Approximate values: calculated results with some random noise added.

The approximate r²SCAN+rVV10 with HSE06 band edges number for the valence band offset of AlAs with respect to PbSe of F-43m AlAs(110) on Fm-3m PbSe(100) is about 0.61 eV.
Note on a SnS/BiOBr van der Waals heterostructure: conduction band offset of SnS with respect to BiOBr with approximate r²SCAN+rVV10 with HSE06 band edges is about 1.79 eV.
Property: transition level ε(+/5+) measured from the VBM; system: a defect pair of P replacing N and C replacing Ga in GaN (remark: C_Ga–P_N(+5) may not be converged; C_Ga–P_N(+1) can rearrange into a lower defect; C_Ga–P_N can rearrange into a lower defect); approximate HSE value: about -0.4 eV.
For the highest TS energy among impurity hops for Cl migration by the vacancy mechanism in ZrSiO4 (I41/amd, zircon-type, on O's site, paired with a vacancy of O, charge +3), the approximate r²SCAN value is about 2.74 eV.
When Na hopping between interstitial positions in BN (F-43m, zinc-blende, q = +1) is treated with approximate HSE, the 3D migration barrier is 2.6 eV.
The transition level ε(2−/−) measured from the VBM that approximate r²SCAN assigns to a defect pair of Mg replacing Zr and Mg replacing Zr in monoclinic ZrO2 (P21/c) (remark: the host may rearrange around Mg_Zr–Mg_Zr(-1)) is 1.13 eV.
The approximate r²SCAN+rVV10 with HSE06 band edges data give the Schottky barrier height for electrons for a Pnnm NiSb2(101) contact to Fm-3m NaF(100) (remark: this method failed a lab check: a barrier's change between two metals on one substrate) as 5.1 eV.
Approximate r²SCAN predicts the 3D migration barrier for Ru migration by the interstitial mechanism in Ge (Fd-3m, diamond-cubic, charge 0, unpaired electrons: 2) to be 0.03 eV.
This section concerns a defect pair of an interstitial H atom and a Si monovacancy in zinc-blende Si0.5Ge0.5 (ordered alloy), whose transition level ε(2−/−) measured from the VBM in approximate r²SCAN is 0.59 eV.
